Approximate values from a learned model for known or invented materials (not calculations).

Calculations on C8H12N6O3 (space group P-1) with ML-r²SCAN+rVV10 yield an effective mass of electrons of 6.6 m_0.